Approximate values from a learned model for materials that may not exist (not first-principles results).

GdLiP2S6 (P-1, no. 2) / ML-r2SCAN shifted to the HSE06 gap / long-wavelength limit of the optical refractive index n∞: 2.33
ScBi2O4I (P4/mmm, no. 123) / ML-r2SCAN+rVV10 shifted to the HSE06 gap / long-wavelength limit of the optical refractive index n∞: 2.50
ordered BaSe0.75S0.25 (Cmmm, no. 65) / ML-r2SCAN+rVV10 shifted to the HSE06 gap / long-wavelength limit of the optical refractive index n∞: 2.16
MgTiMoO6 (P42nm) / ML-r2SCAN+U shifted to the HSE06 gap / long-wavelength limit of the optical refractive index n∞: 2.43
CoBaO2Cl (Cmcm, no. 63) / ML-r2SCAN+U shifted to the HSE06 gap / long-wavelength limit of the optical refractive index n∞: 1.83
CCl2HgN5 (P21/c, no. 14) / ML-r2SCAN+rVV10 shifted to the HSE06 gap / long-wavelength limit of the optical refractive index n∞: 1.91
ordered ZrTe0.5S1.5 (P-3m1, no. 164) / ML-r2SCAN+rVV10 shifted to the HSE06 gap / long-wavelength limit of the optical refractive index n∞: 3.40
Ba8I4BrCl3F8 (C2/c, no. 15) / ML-r2SCAN+rVV10 shifted to the HSE06 gap / long-wavelength limit of the optical refractive index n∞: 1.80